Machine-learning estimates, not calculations

Compound	Theory	Remark	Interfacial work of separation [J/m^2]
trigonal Ti3O(0001) deposited on orthorhombic YAlO3(110)	ML-r2SCAN+rVV10	this method failed a lab check: work of separation	2.75